Estimates for ideal, clean interfaces

compound & method & remark & work per unit area to separate the interface into two free surfaces [J/m2] \\
\hline
Im-3m Mo(100) on Fm-3m Rb2S(111) & ML-predicted r2SCAN+rVV10 & this method failed a lab check: work of separation & 0.7 \\
hexagonal NbAu$_2$(10$\bar{1}$0) covered by tetragonal RuO$_2$(110) & ML-predicted r2SCAN+rVV10 & - & 4.3 \\
P4/nmm CuMnAs(100) on Pnma MoO3(100) & ML-predicted r2SCAN+rVV10 & this method failed a lab check: work of separation & 1.4 \\
hexagonal NiSb(0001) covered by orthorhombic PtGe(011) & ML-predicted r2SCAN+rVV10 & - & 2.8 \\